* strontium copper phosphide SrCu₄P₃ [P4/mmm, No. 123]: ML-r2SCAN meta-GGA daylight through a 10 nm film 45.0 %
* yttrium rhodium silicide Y₆Rh₅Si [Immm, No. 71]: ML-r2SCAN meta-GGA daylight through a 10 nm film 44.2 %
* intermetallic Hf₂MgNi₃Pt₄ [P4̄m2, No. 115]: ML-r2SCAN meta-GGA daylight through a 10 nm film 19.4 %
* intermetallic LiCo₂Rh [P3m1, No. 156]: ML-r2SCAN meta-GGA daylight through a 10 nm film 19.4 %
* intermetallic Pt₆Al₅Sn [Immm, No. 71]: ML-r2SCAN meta-GGA daylight through a 10 nm film 29.1 %
* CuBi₈Ir₇Pd₇Rh [P4/nmm, No. 129]: ML-r2SCAN meta-GGA daylight through a 10 nm film 19.3 %
* dysprosium cobalt barium germanide Dy₇Co₄BaGe₁₂ [Pmm2, No. 25]: ML-r2SCAN meta-GGA daylight through a 10 nm film 27.0 %
* intermetallic CaY₂Sn [P4/mmm, No. 123]: ML-r2SCAN meta-GGA daylight through a 10 nm film 37.4 %
* niobium molybdenum boride Nb₄Mo₁₁B₂₀ [Immm, No. 71]: ML-r2SCAN meta-GGA daylight through a 10 nm film 22.1 %
* intermetallic La₂YGaMn [P4/mmm, No. 123]: ML-r2SCAN meta-GGA daylight through a 10 nm film 25.2 %
* Se3Au9In2 [Immm]: ML-r2SCAN meta-GGA daylight through a 10 nm film 29.4 %
* calcium manganese nitride CaMn₅N₂ [P2/m, No. 10]: ML-r2SCAN meta-GGA daylight through a 10 nm film 31.8 %
* La₆Y₂Sb₇As [Cmmm, No. 65]: ML-r2SCAN+rVV10 daylight through a 10 nm film 38.6 %
* intermetallic Ba₄PdPt₂ [C2/m, No. 12]: ML-r2SCAN meta-GGA daylight through a 10 nm film 44.7 %
* calcium tin germanide CaSnGe [Pc, No. 7]: ML-r2SCAN meta-GGA daylight through a 10 nm film 17.9 %
* GaMg8 [I4/mmm]: ML-r2SCAN meta-GGA daylight through a 10 nm film 18.6 %
* Sr₃Mg₄In₃SnGe₂Rh₅ [Cmm2, No. 35]: ML-r2SCAN meta-GGA daylight through a 10 nm film 35.8 %
* Ge₄AuIn [C2/m, No. 12]: ML-r2SCAN meta-GGA daylight through a 10 nm film 15.8 %
* strontium gold platinum germanide Sr₂Au₃PtGe₄ [P4̄m2, No. 115]: ML-r2SCAN meta-GGA daylight through a 10 nm film 38.6 %
* intermetallic Ta₃MnPd₂ [P4/mmm, No. 123]: ML-r2SCAN meta-GGA daylight through a 10 nm film 20.7 %
* intermetallic Sr₂Ag₄Zn₃Ba [P4̄m2, No. 115]: ML-r2SCAN meta-GGA daylight through a 10 nm film 37.8 %
* hafnium nickel telluride HfNiTe₃ [Cmmm, No. 65]: ML-r2SCAN meta-GGA daylight through a 10 nm film 38.0 %
* intermetallic CoPdPt₂ [P4/mmm, No. 123]: ML-r2SCAN meta-GGA daylight through a 10 nm film 17.6 %
* intermetallic Ca₃EuScRu [R3, No. 146]: ML-r2SCAN meta-GGA daylight through a 10 nm film 39.2 %
* W2Co6Ru [C2/m]: ML-r2SCAN meta-GGA daylight through a 10 nm film 11.4 %
* intermetallic SrAg₆Sn₂ [P4/mmm, No. 123]: ML-r2SCAN meta-GGA daylight through a 10 nm film 28.7 %
* gold antimonide AuSb [P2₁/m, No. 11]: ML-r2SCAN meta-GGA daylight through a 10 nm film 22.1 %
* intermetallic Ta₃Mg₄ [I4/mmm, No. 139]: ML-r2SCAN meta-GGA daylight through a 10 nm film 20.4 %
* SrGa₂Tc₆Pd₂Au [P3̄, No. 147]: ML-r2SCAN meta-GGA daylight through a 10 nm film 16.5 %
* yttrium scandium antimonide Y₃ScSb₂ [Immm, No. 71]: ML-r2SCAN+rVV10 daylight through a 10 nm film 42.2 %
* Ba₆As₂NTe [P2₁/c, No. 14]: ML-r2SCAN meta-GGA daylight through a 10 nm film 55.7 %
* intermetallic Pd₄AgZn₃ [P4/mmm, No. 123]: ML-r2SCAN meta-GGA daylight through a 10 nm film 32.5 %